Machine-learning estimates, not calculations

When a CuTe(001)/GaSb(100) stack is calculated with ML-predicted r2SCAN+rVV10 (remark: this method failed a lab check: work of separation), the ideal work of separation (W$_{sep}$) is 0.28 J/m². When a TiAl$_3$(101)/InSbS$_3$(001) stack is calculated with ML-predicted r2SCAN+rVV10 (remark: this method failed a lab check: work of separation), the ideal work of separation (W$_{sep}$) is 2.43 J/m². We ran ML-predicted r2SCAN+rVV10 on a VN(100)/cubic CdS(110) stack (remark: this method failed a lab check: work of separation) and found that its ideal work of separation (W$_{sep}$) is 0.65 J/m². When an AlB2-type YSi$_2$(10$\bar{1}$1)/Nb$_6$C$_5$(110) stack is calculated with ML-predicted r2SCAN+rVV10, the ideal work of separation (W$_{sep}$) is 2.57 J/m². We ran ML-predicted r2SCAN+rVV10 on a VB(010)/ScPt$_3$(100) stack and found that its ideal work of separation (W$_{sep}$) is 4.99 J/m². We ran ML-predicted r2SCAN+rVV10 on a PtAl(110)/Fe$_2$B(101) stack and found that its ideal work of separation (W$_{sep}$) is 3.7 J/m². When Ir(001) on TaN-ended TaN(0001) (ε-TaN structure) is calculated with ML-predicted r2SCAN+rVV10 (remark: this method has passed no lab check, and failed one on pairs that react), the separation work is 3.21 J/m². When Pnma FeB(001) on I41/amd Sn(100) is calculated with ML-predicted r2SCAN+rVV10, the ideal work of separation (W$_{sep}$) is 2.04 J/m². We ran ML-predicted r2SCAN+rVV10 on a Pd(110)/LaCuOSe(101) stack (remark: this method failed a lab check: work of separation) and found that its ideal work of separation (W$_{sep}$) is 1.88 J/m². When a LaSe(100)/TmAu(111) stack is calculated with ML-predicted r2SCAN+rVV10, the ideal work of separation (W$_{sep}$) is 1.48 J/m². When a MgGeP$_2$(100)/CuCl(110) stack is calculated with ML-predicted r2SCAN+rVV10, the ideal work of separation (W$_{sep}$) is 0.98 J/m². When a Hf$_2$S(0001)/Pd$_3$Te$_2$(021) stack is calculated with ML-predicted r2SCAN+rVV10, the ideal work of separation (W$_{sep}$) is 3.62 J/m². We ran ML-predicted r2SCAN+rVV10 on a V$_2$C(110)/Rb$_2$SnCl$_6$(110) stack (remark: this method failed a lab check: work of separation) and found that its ideal work of separation (W$_{sep}$) is 1.84 J/m². We ran ML-predicted r2SCAN+rVV10 on a MnPd(110)/Tb(0001) stack and found that its ideal work of separation (W$_{sep}$) is 3.34 J/m². We ran ML-predicted r2SCAN+rVV10 on a Ti$_2$GaC(0001)/Ti$_6$O(0001) stack and found that its ideal work of separation (W$_{sep}$) is 4.64 J/m². When Cmcm Nb2B3(010) on Fm-3m Mg2Ge(111) is calculated with ML-predicted r2SCAN+rVV10 (remark: this method failed a lab check: work of separation), the ideal work of separation (W$_{sep}$) is 2.1 J/m². When a Cu$_3$TaTe$_4$(100)/Cu$_2$CdGeTe$_4$(001) stack is calculated with ML-predicted r2SCAN+rVV10, the ideal work of separation (W$_{sep}$) is 0.79 J/m². We ran ML-predicted r2SCAN+rVV10 on a V$_6$Si$_5$(011)/Ti(10$\bar{1}$0) stack and found that its ideal work of separation (W$_{sep}$) is 4.44 J/m². When a W$_5$Si$_3$(100)/IrF$_3$(10$\bar{1}$1) stack is calculated with ML-predicted r2SCAN+rVV10 (remark: this method failed a lab check: work of separation), the ideal work of separation (W$_{sep}$) is 3.34 J/m². When a Na$_2$PtO$_2$(011)/CsCuO(100) stack is calculated with ML-predicted r2SCAN+rVV10, the ideal work of separation (W$_{sep}$) is 0.47 J/m². When a CuScO$_2$(11$\bar{2}$0)/Pb$_2$OClF(010) stack is calculated with ML-predicted r2SCAN+rVV10, the ideal work of separation (W$_{sep}$) is 0.56 J/m². When Fm-3m TaC(100) on R-3m NaLuS2(10-14) is calculated with ML-predicted r2SCAN+rVV10 (remark: this method failed a lab check: work of separation), the ideal work of separation (W$_{sep}$) is 0.71 J/m². When a Sr$_3$V$_2$O$_8$(0001)/Sr$_3$Ti$_2$O$_7$(001) stack is calculated with ML-predicted r2SCAN+rVV10, the ideal work of separation (W$_{sep}$) is 0.79 J/m². We ran ML-predicted r2SCAN+rVV10 on a Nb(110)/Sr$_4$As$_2$O(101) stack (remark: this method failed a lab check: work of separation) and found that its ideal work of separation (W$_{sep}$) is 1.57 J/m².